Estimates for ideal, clean interfaces

crystal	functional	remark	work of separation [J/m^2]
CaAgP(10$\bar{1}$0) on Ag$_3$PS$_4$(100)	ML-r2SCAN+rVV10	-	1.37
Al(100) on Y$_2$Ti$_2$O$_7$(100)	ML-r2SCAN+rVV10	this method failed a lab check: work of separation	1.35
Ru(0001) on N-ended Ti3AlN(001) (antiperovskite structure)	ML-r2SCAN+rVV10	this method has passed no lab check, and failed one on pairs that react	4.51
ScPt$_3$(100) on ScAuSn(100)	ML-r2SCAN+rVV10	this method failed a lab check: work of separation	3.25
P-6m2 TaN(10-10) on Fm-3m Ac(111)	ML-r2SCAN+rVV10	-	2.49
LaPd$_3$(111) on NiTe$_2$(0001)	ML-r2SCAN+rVV10	-	1.6
CoSb$_3$(110) on ZnTe(110)	ML-r2SCAN+rVV10	-	0.87
ScPt(111) on Cu$_2$GeTe$_3$(101)	ML-r2SCAN+rVV10	-	2.15
MoP(10$\bar{1}$1) on La$_2$BiO$_2$(101)	ML-r2SCAN+rVV10	-	1.74
Hf$_3$Te$_2$(001) on Nb$_3$Si(100)	ML-r2SCAN+rVV10	-	1.45
CaO$_2$H$_2$(0001) on PbI$_2$(0001) [4H polytype]	ML-r2SCAN+rVV10	-	0.17
Rb$_2$Se(110) on Bi$_2$SiO$_5$(100)	ML-r2SCAN+rVV10	-	0.8
Pd$_2$Si(11$\bar{2}$1) on Pb(100)	ML-r2SCAN+rVV10	-	1.54
HgIn(01$\bar{1}$2) on NbRh$_3$(100)	ML-r2SCAN+rVV10	-	3.14
Nb$_5$B$_6$(010) on cubic CdSe(110)	ML-r2SCAN+rVV10	this method failed a lab check: work of separation	2.3
NaHF$_2$(01$\bar{1}$2) on TiCoSb(110)	ML-r2SCAN+rVV10	-	0.5
Mo$_5$Si$_3$(100) on BaS(100)	ML-r2SCAN+rVV10	this method failed a lab check: work of separation	1.53
Pm-3n Cr3Si(110) on P4/nmm NaMgAs(001)	ML-r2SCAN+rVV10	this method failed a lab check: work of separation	1.27
TiIr$_3$(111) on Pa(101)	ML-r2SCAN+rVV10	-	5.23
Pnma Ru4Si3(001) on P6/mmm AlB2(10-11)	ML-r2SCAN+rVV10	-	3.37
Mo(100) on ThNi$_2$(10$\bar{1}$1)	ML-r2SCAN+rVV10	-	3.67
P4/nmm CaHBr(001) on I41/amd TaBO4(110)	ML-r2SCAN+rVV10	-	0.25
Pm-3m ThRh3(100) on Fm-3m Pd(111)	ML-r2SCAN+rVV10	-	3.79
P21/m HfTe3(001) on Im-3m Cr(100)	ML-r2SCAN+rVV10	-	1.44